Machine-learning estimates, not calculations

With ML-r2SCAN+rVV10, we obtain for orthorhombic Na₂PtO₂(011) with a rhombohedral ScAlCO(011̄2) overlayer a work of separation of 1.2 J/m².
Calculations on Pm-3m HoTl(100) on Pm-3n Nb3Pt(111) with ML-r2SCAN+rVV10 yield a work of separation of 3.6 J/m².
With ML-r2SCAN+rVV10, we obtain for cubic ZnS(110) with a rhombohedral YOF(0001) overlayer a work of separation of 0.3 J/m².
With ML-r2SCAN+rVV10, we obtain for tetragonal CsN₃(100) with an orthorhombic Ag₃PSe₄(010) overlayer a work of separation of 0.4 J/m².